Formula & Symmetry & System & Method & Result \\
\hline
dibismuth tritelluride & P3̄m1 & temperature: 300 & ML-r2SCAN+rVV10 & mean κ_lat at 300 K with no phonon–isotope scattering (r2SCAN phonon BTE) 1.76 W/mK \\
Cu2WO4 & P-1 & at 300 K & ML-DFT-r2SCAN & isotopically pure lattice thermal conductivity 1.17 W/mK \\
RbLa₄Mn₂Tl₂Sb₃O₁₈ & P1̄ & T = 300 K & ML-DFT-r2SCAN & isotopically pure lattice thermal conductivity 1.60 W/mK \\
Zn₄Si₃Hg₂Te₁₂ & I4/mmm & - & ML-DFT-r2SCAN & mean κ_lat at 300 K with no phonon–isotope scattering (r2SCAN phonon BTE) 1.03 W/mK \\
SrMg(PbO3)2 & P21/c & - & ML-DFT-r2SCAN & mean κ_lat at 300 K with no phonon–isotope scattering (r2SCAN phonon BTE) 2.91 W/mK \\
NiP3O9 & Pbcm & at 300 K & ML-r2SCAN+U & isotopically pure lattice thermal conductivity 2.51 W/mK \\
ordered Hg₀.₂Zn₀.₈O & P4̄m2 & temperature: 300 & ML-DFT-r2SCAN & mean κ_lat at 300 K with no phonon–isotope scattering (r2SCAN phonon BTE) 5.5 W/mK \\
Ca₄MgZnO₆ & C2/c & T = 300 K & ML-DFT-r2SCAN & isotopically pure lattice thermal conductivity 3.10 W/mK \\
Ti3Pt4Sb4 & I-42m & temperature: 300 & ML-DFT-r2SCAN & mean κ_lat at 300 K with no phonon–isotope scattering (r2SCAN phonon BTE) 12.4 W/mK \\
Y6MnSi2S14 & P3 & at 300 K & ML-DFT-r2SCAN & isotopically pure lattice thermal conductivity 1.89 W/mK \\
Sr2AlHO3 & I4mm & at 300 K & ML-DFT-r2SCAN & isotopically pure lattice thermal conductivity 9.3 W/mK \\
Ta₂NiRuGe₂ & I4̄2d & T = 300 K & ML-DFT-r2SCAN & isotopically pure lattice thermal conductivity 18.7 W/mK \\
radium selenide & Fm3̄m & temperature: 300 & ML-r2SCAN+rVV10 & mean κ_lat at 300 K with no phonon–isotope scattering (r2SCAN phonon BTE) 7.1 W/mK \\
Ca₂AuAs & Fm3̄m & T = 300 K & ML-DFT-r2SCAN & isotopically pure lattice thermal conductivity 1.32 W/mK \\
Cs2BaSiO4 & Cmce & - & ML-r2SCAN+rVV10 & mean κ_lat at 300 K with no phonon–isotope scattering (r2SCAN phonon BTE) 0.93 W/mK \\
Al2In4Si3S3 & Cm & at 300 K & ML-DFT-r2SCAN & isotopically pure lattice thermal conductivity 6.2 W/mK \\
Y₃IrS₆ & R3̄ & T = 300 K & ML-DFT-r2SCAN & isotopically pure lattice thermal conductivity 4.5 W/mK \\
As₃Rh₃S₂O & P2₁3 & T = 300 K & ML-DFT-r2SCAN & isotopically pure lattice thermal conductivity 17.6 W/mK \\
Ca2AuSb & Fm-3m & temperature: 300 & ML-r2SCAN+rVV10 & mean κ_lat at 300 K with no phonon–isotope scattering (r2SCAN phonon BTE) 1.16 W/mK \\
ZnCoOSe & P6₃mc & T = 300 K & ML-DFT-r2SCAN & isotopically pure lattice thermal conductivity 12.0 W/mK \\
KPO3 & P21/c & at 300 K & ML-DFT-r2SCAN & isotopically pure lattice thermal conductivity 0.97 W/mK \\
U3Co2Ni6P9O40 & P21/c & at 300 K & ML-DFT-r2SCAN & isotopically pure lattice thermal conductivity 2.65 W/mK \\
ScGeNbO₆ & P2₁/c & - & ML-DFT-r2SCAN & mean κ_lat at 300 K with no phonon–isotope scattering (r2SCAN phonon BTE) 6.1 W/mK \\
BeSiBiP & C2 & temperature: 300 & ML-r2SCAN+rVV10 & mean κ_lat at 300 K with no phonon–isotope scattering (r2SCAN phonon BTE) 34 W/mK \\